Estimated by a model fitted to DFT

Compound  Functional  Remark  Result
Pb(111) on SiO2(101) (α-cristobalite structure)  estimated r2SCAN+rVV10  this method failed a lab check: a work of adhesion's change between two substrates  separation work 0.2 J/m²
WC-type MoP(10$\bar{1}$0)/orthorhombic LaInO$_{3}$(100) junction  estimated r2SCAN+rVV10  this method failed a lab check: work of separation  ideal work of separation (W$_{sep}$) 1.4 J/m²
tetragonal WSi$_{2}$(101)/cubic CoSi(110) junction  estimated r2SCAN+rVV10  -  ideal work of separation (W$_{sep}$) 3.5 J/m²
cubic ZnSe(110)/cubic NaF(100) junction  estimated r2SCAN+rVV10  -  ideal work of separation (W$_{sep}$) 0.2 J/m²